Approximate values from a learned model.

formula; symmetry; case; theory; remark; result
LuScCl6; Cm; (101) surface; ML-r2SCAN+D4; -; surface energy 0.17 J/m²
InAlP2(001)–Sn interface; -; -; ML-r2SCAN; -; interface energy 0.37 J/m²
a-Sn9B16Se75; -; -; ML-r2SCAN with HSE06's shift; "a learned potential made the glass; this method failed a lab check"; predicted Tauc gap 1.45 eV
tetragonal Rb2KInF6; -; -; ML-HSE06; -; predicted band gap 7.61 eV
bilayer ZrTeSe4; -; -; ML-r2SCAN+rVV10; this method failed a lab check; work of separation 0.274 J/m²
RbSnH; P21/m; -; ML-r2SCAN+rVV10; -; mean electron effective mass 0.190 electron masses
Na2RhH2F8; C2/m; -; ML-HSE06; -; predicted band gap 2.59 eV
Au2Ga on H-terminated diamond(001); -; -; ML-r2SCAN with HSE06 band edges; this method failed a lab check; electron barrier 4.91 eV
NiTh2S5; C2/c; 300 K; ML-r2SCAN; -; isotopically pure lattice thermal conductivity 1.90 W/(m K)
RaHfS3; Pmc21; -; ML-HSE06; -; predicted band gap 1.70 eV
Ni4(NO2)(NO3)7; P1; -; ML-HSE06; -; electronic permittivity 2.66
TiPtRu2; Cmcm; -; ML-r2SCAN; -; bulk modulus 269 GPa
Ba16Sn9Pd7O48; P1; -; ML-r2SCANh; -; formation energy -2.08 eV per atom
Y5In6Ni8Au; C2/m; -; ML-r2SCAN; -; shear modulus 37.1 GPa
InGe2O6; P42/mnm; neutral V_O defect, O-rich; ML-r2SCAN; -; formation energy 0.09 eV
CuInZrTe4; I-4; -; ML-r2SCAN+rVV10; -; mean electron effective mass 0.75 electron masses